At the ML-DFT-HSE06 level, Cu on Zn's site in Li2Zn2S3 (space group P42/nmc) (remark: further charges may be stable) shows an acceptor level (0/-1) above E$_v$ of 1.2 eV.